Properties predicted by machine learning for possibly hypothetical materials (not first-principles results).

C2H6CsNO4S2 in P21/c, monoclinic
functional: ML-r2SCAN+rVV10
electron effective mass: 0.72 m_e

Ca6Fe3B3Sb2Pt3 in C2, monoclinic
functional: ML-r2SCAN
formation energy: -0.61 eV/atom

Th3Cr3Ga7As2 in Cmcm, orthorhombic, (001) slab
functional: ML-r2SCAN
adsorption energy of NH3 by r2SCAN: -1.00 eV

amorphous Ir34B66 at 2.412 g/cm³
functional: ML-r2SCAN+rVV10
remark: a learned potential made the glass
formation energy: -0.01 eV/atom

amorphous Nb52Al34Hf11Si3 oxide
functional: ML-r2SCAN+rVV10
remark: a learned potential made the glass
formation energy: -3.05 eV/atom

FeNi3B2Os3O14 in P-1, triclinic
functional: ML-HSE06
predicted band gap: 1.23 eV

YIn2Sn15 in P4/nmm, tetragonal, (112) slab
functional: ML-r2SCAN
surface energy: 0.41 J/m2

Sc(0001) on top of CaF2(110)
functional: ML-r2SCAN+rVV10
remark: this method failed a lab check
work of separation: 0.93 J/m²

Zr31C16N16 in R3m, rhombohedral
functional: ML-r2SCAN
shear modulus: 177 GPa

BaMgAsF in P4/nmm, tetragonal
functional: ML-HSE06
electronic permittivity: 5.44

Pb3Sb4O9 in R3c, rhombohedral
functional: ML-r2SCAN
remark: without LO-TO splitting
highest zone-center phonon: 705 cm-1

SrTh2Si2 in P4/mbm, (111) surface
functional: ML-r2SCAN
work function: 3.12 eV

Ca3DyPd28 in Cm, monoclinic, (001) slab
functional: ML-r2SCAN
surface energy: 1.41 J/m2

calcium pentafluoroaluminate in C2/c, monoclinic, fluorine-site oxygen
functional: ML-r2SCAN with HSE06 band edges
remark: further charges may be stable
transition level above valence band (0/-1): 4.14 eV

Ca3RhAg2 in Cmmm, orthorhombic
functional: ML-r2SCAN
formation energy: -0.30 eV/atom

Ta2C on β-Ga2O3(-201)
functional: ML-r2SCAN with HSE06 band edges
remark: this method failed a lab check
electron barrier: -0.21 eV